None of the values below was calculated or measured; each is a machine-learned estimate of what the named method would yield. Some random noise has been added.

The surrogate DFT-r2SCAN result for the energy of segregation (dopant at the optimal interface site minus dopant in the semiconductor) of an extra Li atom between lattice sites at the a-HfO₂/Si₃Ge(001) interface (remark: an idealized interface; a learned potential made the glass) is about -1.56 eV.
The surrogate DFT-HSE06 pair binding energy for neutral pair from neutral constituents (energy released on pairing) for the Al_{Zn}-Pd_{Zn} associate in zinc-blende ZnS is 1.6 eV.
The relaxed separation work that surrogate DFT-r2SCAN assigns to Sn(100) on Ga₂O₃(100) (β-gallia structure) with a sheet density of 8.9e14 N atoms per cm² trapped beneath the film (remark: not checked against measurements) is about 0.04 J/m².
The short answer is that the surrogate r²SCAN+rVV10 relaxed separation work (lower of the values for leaving the impurity on the film or on the substrate) for the Sn(100)/Co-terminated CoSi(111) (FeSi structure) interface after the addition of 5.3 Zr atoms per square nanometre (remark: this method has passed no lab check, and failed one on pairs that react) is 2.3 J/m².
The surrogate DFT-HSE06 result for the binding energy (positive if they attract) (between neutral defects) of a pair made of vanadium at an interstitial site and Ga at a substitutional site in C (carbon) (Fd-3m) is 5.6 eV.
Using surrogate DFT-HSE06, we find that the overall cluster binding energy (all species neutral, positive when more stable than the fully separated parts) for the vacancy-centred Si2NV cluster in α-Ge is 1.4 eV.
